# ML estimates for real and hypothetical materials (not first-principles results)

With ML-r2SCAN, quasi-harmonic to first order, we obtain for NaNb3O8 (No. 14) a r²SCAN orientation-averaged coefficient of linear thermal expansion at 300 K of 7.7 ppm/°C. With ML-DFT (r2SCAN), we obtain for H36C30N2O9 (P21) an effective mass of holes of 18.8 m_0. With ML-DFT (r2SCAN), we obtain for the largely disordered Hf3Be/amorphous hafnium oxide interface, with 2 interfacial O atoms per nm² (remark: a learned potential made the glass) a work of adhesion W_ad for rigid separation of 3.96 J m⁻². Calculations on Pm-3m PrCd(100) on Pnma Sr2Sn(001) with ML-r2SCAN+rVV10 with HSE06 band edges (remark: this method failed a lab check; 4f levels left out) yield an electron barrier height of 0.27 eV.